Estimated by a model fitted to DFT

baddeleyite-type HfO₂, yttrium-on-hafnium substitution adjacent to an interstitial vanadium atom by ML-estimated HSE06 (remark: shallow levels aren't counted) => transition level ε(+/0) measured from the VBM 3.51 eV